Estimates for ideal, clean interfaces

## C2/m TiO(201) on I4/mmm Rb2HgO2(001)
ML-r2SCAN+rVV10 results
remark: this method failed a lab check: work of separation
work of separation W_sep: 1.3 J/m²

## Pm-3m ThTe(110) on top of Pm-3m LaPd3(100)
ML-r2SCAN+rVV10 results
work of separation W_sep: 3 J/m²

## I4/mcm CoSn2(110) on P-6m2 ZrTe(10-11)
ML-r2SCAN+rVV10 results
work of separation W_sep: 2 J/m²

## P42/mnm MoO2(001) on top of Fm-3m Pd(111)
ML-r2SCAN+rVV10 results
work of separation W_sep: 2.2 J/m²

## Fm-3m AgBr(100) on top of R-3m Ba3P2O8(0001)
ML-r2SCAN+rVV10 results
work of separation W_sep: 0.4 J/m²

## Pm-3m RuAl(100) on Pbcn FeAl3Si2(100)
ML-r2SCAN+rVV10 results
work of separation W_sep: 5.7 J/m²

## Pb(001)/OsO2(110)
ML-r2SCAN+rVV10 results
remark: this method has passed no lab check, and failed one on pairs that react
work of separation W_sep: 1.4 J/m²

## P-6m2 MoC(10-11) on Fm-3m Rb2Te(111)
ML-r2SCAN+rVV10 results
remark: this method failed a lab check: work of separation
work of separation W_sep: 0.6 J/m²

## I4/mcm Ba3SiO5(001) on F-43m BeSe(100)
ML-r2SCAN+rVV10 results
work of separation W_sep: 1.6 J/m²

## P42/mnm V8N(100) on P63/mmc Ta2GaC(0001)
ML-r2SCAN+rVV10 results
work of separation W_sep: 5.7 J/m²

## Pnma NiSi(001) on top of R-3c InF3(01-12)
ML-r2SCAN+rVV10 results
remark: this method failed a lab check: work of separation
work of separation W_sep: 1.3 J/m²

## Fm-3m Pd(111) on top of Pm-3m NiAl(111)
ML-r2SCAN+rVV10 results
work of separation W_sep: 4.3 J/m²

## Fm-3m PbSe(100) on top of R-3c AlF3(01-12)
ML-r2SCAN+rVV10 results
work of separation W_sep: 0.2 J/m²

## Fd-3m TiW(111) [bcc (111)] on top of P63/mmc Ru(0001)
ML-r2SCAN+rVV10 results
work of separation W_sep: 5.1 J/m²

## I4/m Nb4N5(100) on top of I41/amd MoB(001)
ML-r2SCAN+rVV10 results
work of separation W_sep: 2.7 J/m²

## F-43m LuNiSb(110) on R-3m RbLaS2(10-14)
ML-r2SCAN+rVV10 results
work of separation W_sep: 0.9 J/m²

## Pnma PtSi(011) on P6/mmm NbAu2(10-10)
ML-r2SCAN+rVV10 results
work of separation W_sep: 3.3 J/m²

## I4/m Hf5Te4(110) on Fm-3m TiC(100)
ML-r2SCAN+rVV10 results
work of separation W_sep: 1.4 J/m²

## R-3m LiPb(11-20) on top of Cmc21 Zn2PN3(100)
ML-r2SCAN+rVV10 results
remark: this method failed a lab check: work of separation
work of separation W_sep: 1 J/m²

## I4/mmm Pt2Si(112) on Cmcm CrB(010)
ML-r2SCAN+rVV10 results
work of separation W_sep: 3.7 J/m²

## Fd-3m LiGa(100) on top of I41/amd MoB(001)
ML-r2SCAN+rVV10 results
work of separation W_sep: 2.5 J/m²

## Pnma HfSi(001) on top of Pnma Pt3Ge2(100)
ML-r2SCAN+rVV10 results
work of separation W_sep: 3.7 J/m²

## P-3m1 Ba5Nb4O15(0001) on top of Fm-3m Ba2MgWO6(111)
ML-r2SCAN+rVV10 results
work of separation W_sep: 1.9 J/m²

## Fm-3m PbF2(110) on top of Cmc21 Sr2Nb2O7(010)
ML-r2SCAN+rVV10 results
work of separation W_sep: 1 J/m²